These calculated values have been blurred a little, so none is exact

crystal; space group; case; theory; remark; (6-/5-) charge transition level above the VBM [eV]
HfO2; Pca21; Ti on Hf's site next to a vacancy of Hf; approximate HSE06 hybrid DFT; "Ti_Hf–v_Hf(-5) may not be converged; Ti_Hf–v_Hf(-6) may not be converged; Ti_Hf–v_Hf can rearrange into a lower defect"; 5.89